Machine-learning estimates, not calculations

- P63/mmc Ti(0001) on top of I-4 Ti3Ge(110): ML-r²SCAN+rVV10 work of interfacial separation 3.8 J m⁻²
- I4/mcm Ba3SiO5(112) on top of P-43m Cu3VS4(110): ML-r²SCAN+rVV10 work of interfacial separation 1.2 J m⁻²
- I4/mmm Y2BiO2(101) on top of P6/mmm YSi2(11-20): ML-r²SCAN+rVV10 work of interfacial separation 1.2 J m⁻²
- Fddd TiGe2(111) on top of Fm-3m TaN(100): ML-r²SCAN+rVV10 work of interfacial separation 1.9 J m⁻²
- P21/m Pt6Si5(001) on top of I41/a NbO2(100): ML-r²SCAN+rVV10 (remark: this method failed a lab check: work of separation) work of interfacial separation 1.6 J m⁻²
- Pd(001) bonded to ZrN(001): ML-r²SCAN+rVV10 (remark: this method has passed no lab check, and failed one on pairs that react) work of separation (WoS) 3.6 J m⁻²
- P21/c Co2Al9(001) on top of P63/mmc Ru(10-10): ML-r²SCAN+rVV10 work of interfacial separation 4.8 J m⁻²
- Fm-3m LaSe(100) on top of P63/mmc WB2(10-12): ML-r²SCAN+rVV10 work of interfacial separation 2.1 J m⁻²
- P213 CoSi(111) on top of Fd-3m TiW(100) [bcc (100)]: ML-r²SCAN+rVV10 work of interfacial separation 4.8 J m⁻²
- Au(001) on PbO(001) (litharge structure): ML-r²SCAN+rVV10 (remark: this method failed a lab check: a work of adhesion's change between two substrates) work of separation (WoS) 0.9 J m⁻²
- P-6m2 MoC(11-20) on top of Pnma PdGe(011): ML-r²SCAN+rVV10 work of interfacial separation 2.5 J m⁻²
- P63/mmc Ti(0001) on P63/mmc Ti2InN(0001): ML-r²SCAN+rVV10 work of interfacial separation 4.5 J m⁻²